According to ML-DFT (r2SCAN), the (219) surface plane of Nb4W5 in I4/mmm has a surface energy σ of 3.29 J m-2.
At the ML-DFT (r2SCAN) level, the (100) surface plane of ScAl3O6 in C2221 shows a surface energy σ of 1.70 J m-2.
According to ML-DFT (r2SCAN), the (112) surface plane of Sr4CuO5 in I-4 has a surface energy σ of 0.80 J m-2.
According to ML-DFT (r2SCAN), the (01-12) surface plane of AgPd2O4 in R-3c has a surface energy σ of 0.90 J m-2.